None of the values below was calculated or measured; each is a machine-learned estimate of what the named method would yield. Some random noise has been added.

ML-predicted r2SCAN predicts the relaxed film-substrate work of separation for the Pt3Sn(111)-on-Pd-ended delafossite-type PdCoO2(0001) interface carrying an amount of O equivalent to 0.58 ML (remark: not checked against measurements) to be 2.14 J/m2.
For one Cu atom in an interstitial position in the first coordination shell of the Na interstitial in Al2O3 (C2/m), we find the ML-predicted HSE06 association energy (energy released on pairing, with all species neutral) to be about 0.5 eV.
The entry for SiGe (F-43m) with a single Co atom replacing Ge sitting right next to the Al_Ge substitutional defect records the ML-predicted HSE06 binding energy (energy released when two neutral defects form a neutral pair) as 0.3 eV.
Density functional theory with ML-predicted HSE06 puts the stepwise interstitial binding energy for the defect in Ge (Fd-3m) made by adding the Ag interstitial to the vacancy-centred Sb4V cluster (remark: all defects neutral) at 1.56 eV.
[ML-predicted HSE06] The total binding energy for the dopant-decorated vacancy SbBeV in Si (remark: all defects neutral) is 3.70 eV.
In the ML-predicted r2SCAN description of an interstitial Zn atom at the interface that Si(001) forms with amorphous Ta0.6Si0.4O2.3 (remark: an idealized interface; a learned potential made the glass), the best-site segregation energy (interface minus semiconductor interior) is about -0.5 eV.
System: an interstitial Ni atom at the boundary between Ge(001) and a film of amorphous AlLaO3 (remark: an idealized interface; a learned potential made the glass); functional: ML-predicted r2SCAN; dopant segregation energy: -0.99 eV.
Property: pair stabilization energy (energy saved by combining two neutral defects into a neutral complex); system: a vacancy paired with La on a host lattice site at nearest-neighbour distance in germanium; ML-predicted HSE06 value: about 2.7 eV.
For a system consisting of one F atom in an interstitial position in the interfacial region of V3Ge (relaxed from COD 1538974)/SiGe(001) (remark: an idealized interface), the ML-predicted r2SCAN segregation energy per dopant atom is -0.85 eV.
Next is the Mo adatom next to a single Ta adatom in monolayer MoSe2, where ML-predicted HSE06 puts the neutral-pair binding energy at 2.43 eV.
Entry for the first-neighbour pair formed by the V_Ge defect and Al at a site normally held by Si in SiGe: ML-predicted HSE06 binding energy (cost of moving the two defects far apart, all species neutral) = 1.2 eV.
[ML-predicted r2SCAN] The energy of segregation (dopant at the optimal interface site minus dopant in the semiconductor) for the RhGa (relaxed from COD 1540930)/SiGe(110) interface with the S_i defect (remark: an idealized interface) is -2.80 eV.
Next is an extra Ti atom between lattice sites held at a vacancy decorated with two P on adjacent substitutional sites in Si (Fd-3m) (remark: all defects neutral), where ML-predicted HSE06 puts the interstitial-to-cluster binding energy at 3.15 eV.
The ML-predicted HSE06 binding energy (drop in energy from two distant neutral defects to one neutral pair) for Zn substituting for Ge paired with one Sn atom in place of a host Ge atom at nearest-neighbour distance in Ge is about 0.4 eV.
Q: What is the ML-predicted HSE06 pair binding energy (energy of the isolated neutral defects minus that of the neutral pair) for a defect pair in SiGe, ordered as zinc blende (the real alloy is random) with vanadium occupying one Ge site next to the F_i defect? A: 2.1 eV.
Entry for Rh(111) on β-gallia-type Ga2O3(010) with Cr at a coverage of 0.90 ML where the two meet (remark: not checked against measurements): ML-predicted r2SCAN interfacial work of separation = 3.0 J/m².
We consider CuAu(101)/monoclinic tungsten trioxide-type WO3(001) with 3.7e14 atoms/cm² of B between film and substrate (remark: this method failed a lab check: a work of adhesion's change between two substrates), for which the ML-predicted r2SCAN+rVV10 film-substrate work of separation (including relaxation, with the impurity remaining on the surface where it is more stable) is about 1.1 J/m².
According to ML-predicted HSE06, the defect-pair binding energy (all species neutral, positive for attraction) for the nearest-neighbour pair of an extra N atom between lattice sites and one vanadium atom in place of a host Si atom in SiGe (F-43m) equals 2.65 eV.
